Surrogate-model predictions for known or invented materials.

When Cr3Se2S in P-3m1, No. 164 is calculated with ML-r²SCAN+rVV10 (remark: probably metallic, and in good metals electrons carry most of the heat), the minimum lattice thermal conductivity is 0.829 W/(m K).